Predictions of a model fitted to DFT for possibly hypothetical materials (not calculations).

ML-HSE06 gives K2PtSn2Se6 (P-3) an estimated band gap of 1.71 eV.
ML-HSE06 gives K4AcDy2BiS8 (C2/m) (remark: 4f levels left out) an estimated band gap of 3.42 eV.
ML-HSE06 predicts that Tl2Ba2Mo3O12 (P2_13) has an estimated band gap of 4.86 eV.
ML-HSE06 gives LiAl3SiSb2 (P3m1) an estimated band gap of 0.80 eV.
ML-HSE06 gives KCu3S2 (C2/m) an estimated band gap of 1.51 eV.
ML-HSE06 gives Sr3Ge2Sb4 (R3) an estimated band gap of 0.93 eV.
ML-HSE06 predicts that RbHoCdTe3 (Cmcm) (remark: 4f levels left out) has an estimated band gap of 2.18 eV.
ML-HSE06 gives LaMgNiSn (Imma) an estimated band gap of 0.00 eV.